Estimates, from a fitted model

ML-estimated fundamental band gap [eV]
P4/nmm Mg$_{0.4}$Sr$_{0.6}$BrF, 6.62
P2$_{1}$ Ba$_{2}$As$_{0.54}$Sb$_{1.46}$S$_{5}$, 1.83
YAl2BiO6, 3.74
K7TaMo6O24, 3.57
Ge0.05Pb0.95Se0.98S0.02, 0.25
HoMg$_{2}$H$_{7}$Pt, 1.82
InGaCdHg$_{4}$S$_{8}$, 1.97
K$_{2}$PdB$_{0.6}$C$_{1.4}$, 2.27
P2$_{1}$/m CsHS, 4.47
Rh$_{1.88}$W$_{0.12}$Ge$_{2}$Se$_{7}$, 1.06
In$_{4}$Cl$_{19}$K$_{19}$Hg$_{7}$N$_{4}$Te$_{19}$, 1.87
Br$_{11}$Ce$_{3}$Te, 2.67
R$\bar{3}$m TlYSe$_{2}$, 1.56
SbSCl, 2.27
Co$_{2}$GeSe$_{4}$, 0.80
Cccm SrSm2O2S2, 3.56